Estimates, from a fitted model

For each compound: ML-estimated heat conductivity [W/(m K)]; ML-estimated bulk modulus B [gigapascals]; ML-estimated Debye temperature Θ_D [K]; ML-estimated indentation hardness [GPa]
Li9 O14 Ta3 W1, 2.19 102 470 6.7
O21 Sb2 Te6, 3.92 61 360 7.4
Ca1.008Mg0.8856Zn0.0984Sr0.005Mn0.003C2O6, 4.88 98 560 3.76
Mg₂Ge₀.₄₉Si₀.₅₁, 4.09 54 520 5.2
Al4 As4 Cd1 S1 (R3m, rhombohedral), 8.1 72 330 4.72
Au3 P7 Sr1, 2.57 70 260 4.44
Al1 Cu5 In2 Sm3, 17.1 79 270 4.96
F8K2NbTl, 0.82 28.4 220 1.22